- monolayer WSi2N4 on PtTe: ML-r²SCAN+rVV10 unrelaxed interfacial cleavage energy 0.3 J m⁻²
- glassy B-Al-Ti-O-N (cation ratio B:Al:Ti = 56:29:15, N/(N+O) = 0.14): ML-r²SCAN with HSE06's shift (remark: a learned potential made the glass; this method failed a lab check) predicted Tauc gap energy E<sub>T</sub> 4.0 eV
- orthorhombic NbSr<sub>2</sub>LaP<sub>4</sub> [Pmn2<sub>1</sub>], missing Nb atom (v<sub>Nb</sub>): ML-DD-RSH-CAM (remark: further charges may be stable) (0/−1) CTL above the VBM 1.5 eV
- glassy Ge–Te (52 at.% Ge and 48 at.% Te): ML-r²SCAN+rVV10 (remark: a learned potential made the glass) Young's modulus of elasticity 31 GPa
- tetragonal Ca<sub>2</sub>Ba<sub>2</sub>As<sub>2</sub>O(0 0 1) slab [I4/mmm]: ML-r2SCAN meta-GGA IP 2.4 eV
- orthorhombic Cu<sub>4</sub>I<sub>5</sub>Ge [Pmmn], neutral missing Cu atom (v<sub>Cu</sub>), under copper-rich conditions: ML-r2SCAN meta-GGA energy of formation -0.3 eV
- glassy Si-Ta-O-N (cation ratio Si:Ta = 81:19, N/(N+O) = 0.36): an ML model of a learned potential specific mass 3.7 g/cm^3
- 1L PbI<sub>2</sub> on a VS<sub>2</sub> electrode: ML-r²SCAN+rVV10 unrelaxed interfacial cleavage energy 0.2 J m⁻²
- tetragonal CaF<sub>2</sub> [P4<sub>2</sub>/mnm]: ML-r2SCAN meta-GGA ion-clamped dielectric constant (r²SCAN) 2.0
- tetragonal Cu<sub>6</sub>SiGe<sub>2</sub>(1 0 1) slab [I-4]: ML-r2SCAN meta-GGA surface energy 1.0 J m⁻²
- cubic Zr<sub>4</sub>C<sub>3</sub> [Pm-3m]: ML-r2SCAN meta-GGA B<sub>0</sub> 187 GPa
- Sr2ScTaO6 [P21/c]: ML-HSE06 hybrid DFT static dielectric constant 32